Estimates for ideal, clean interfaces

ZrRu (110) [Pm-3m] deposited on TaSi2 (0001) [P6_422] | ML-predicted r²SCAN+rVV10 | work of separation per unit area: 4.35 J m⁻²
C2/m TaAs2(10-1) on P63/mmc LaSeF(10-14) | ML-predicted r²SCAN+rVV10 (remark: this method failed a lab check: work of separation) | work of separation per unit area: 0.65 J m⁻²
Hf3Te2 (001) [I4/mmm] deposited on ZrIr3 (100) [Pm-3m] | ML-predicted r²SCAN+rVV10 | work of separation per unit area: 1.75 J m⁻²
Cu2CdSnTe4 (001) [I-42m] deposited on Ca4P2O (001) [I4/mmm] | ML-predicted r²SCAN+rVV10 | work of separation per unit area: 0.85 J m⁻²
Fm-3m Ag(111) on P63/mmc ZrNi3(10-10) | ML-predicted r²SCAN+rVV10 | work of separation per unit area: 2.95 J m⁻²
Al (100) [Fm-3m] deposited on La2O2Se (01-11) [P-3m1] | ML-predicted r²SCAN+rVV10 (remark: this method failed a lab check: work of separation) | work of separation per unit area: 0.83 J m⁻²
RuSb2 (110) [Pnnm] deposited on ZrCoBi (110) [F-43m] | ML-predicted r²SCAN+rVV10 | work of separation per unit area: 1.87 J m⁻²
LuRh2 (110) [Fd-3m] deposited on Pd4Se (100) [P-42_1c] | ML-predicted r²SCAN+rVV10 | work of separation per unit area: 3.81 J m⁻²
ZrS3 (001) [P2_1/m] deposited on GaN (11-20) [P6_3mc] | ML-predicted r²SCAN+rVV10 | work of separation per unit area: 0.35 J m⁻²
NiSb2 (010) [Pnnm] deposited on K3AuO (110) [Pm-3m] | ML-predicted r²SCAN+rVV10 (remark: this method failed a lab check: work of separation) | work of separation per unit area: 0.6 J m⁻²
ErSb (100) [Fm-3m] deposited on MgAu (110) [Pm-3m] | ML-predicted r²SCAN+rVV10 | work of separation per unit area: 1.2 J m⁻²
CuSe2 (101) [Pnnm] deposited on NaF (100) [Fm-3m] | ML-predicted r²SCAN+rVV10 (remark: this method failed a lab check: work of separation) | work of separation per unit area: 0.25 J m⁻²
LuMg (100) [Pm-3m] deposited on Ga2O3 (10-11) [R-3c] | ML-predicted r²SCAN+rVV10 (remark: this method failed a lab check: work of separation) | work of separation per unit area: 3.72 J m⁻²
V3S (110) [I-42m] deposited on LiGa (100) [Fd-3m] | ML-predicted r²SCAN+rVV10 | work of separation per unit area: 2.16 J m⁻²
TiAl3 (001) [I4/mmm] deposited on RbPrSe2 (10-14) [R-3m] | ML-predicted r²SCAN+rVV10 (remark: this method failed a lab check: work of separation) | work of separation per unit area: 0.97 J m⁻²
TmTl (110) [Pm-3m] deposited on ScSi (010) [Cmcm] | ML-predicted r²SCAN+rVV10 | work of separation per unit area: 1.84 J m⁻²